# Properties predicted by machine learning for materials that may not exist (not first-principles results)

Calculations on Na4PbS4 (space group P-421c) with ML-r²SCAN and PBEsol+U yield an electronic permittivity of 4.64.
With ML-HSE06, on the structure from r²SCAN+U, we obtain for CoCs2GeO4 (space group Cmc21) an electronic permittivity of 2.99.
Calculations on MgBeSi2As4 (space group I-4) with ML-DFT (r2SCAN) yield an electronic permittivity by r2SCAN of 9.5.
Calculations on GeCeO4 (space group P2/c) with ML-DFT (r2SCAN) yield an electronic permittivity of 5.74.
Calculations on Be2SiSe4 (space group P2221) with ML-DFT (r2SCAN) yield an electronic permittivity by r2SCAN of 6.03.
Calculations on HfBaSe3 (space group Pnma) with ML-DFT (r2SCAN) yield an electronic permittivity by r2SCAN of 8.5.
Calculations on Na2Ge2O5 (space group I41) with ML-DFT (r2SCAN) yield an electronic permittivity of 2.71.
With ML-r²SCAN and HSE06, we obtain for LuAl3O6 (space group Pnma) an electronic permittivity of 3.35.
With ML-DFT (r2SCAN), we obtain for Ag2AlBSe4 (space group I-4) an electronic permittivity by r2SCAN of 7.06.
With ML-DFT (r2SCAN), we obtain for Nb2Ra5O10 (space group Cmc21) an electronic permittivity by r2SCAN of 4.14.
Calculations on Sn2In2O7 (space group Fd-3m) with ML-DFT (r2SCAN) yield an electronic permittivity of 4.50.
Calculations on GaInBi2O6 (space group P21/c) with ML-hybrid DFT (HSE06) yield an electronic permittivity of 5.63.
Calculations on TlCsSiTe2S (space group C2/m) with ML-DFT (r2SCAN) yield an electronic permittivity by r2SCAN of 5.47.
With ML-DFT (r2SCAN), we obtain for TaSc3O7 (space group C2221) an electronic permittivity by r2SCAN of 4.62.
With ML-DFT (r2SCAN), we obtain for Ti4Cu3Bi6PbO21 (space group P-1) an electronic permittivity of 6.49.
With ML-hybrid DFT (HSE06), we obtain for C10H13NO (space group R-3) an electronic permittivity of 2.65.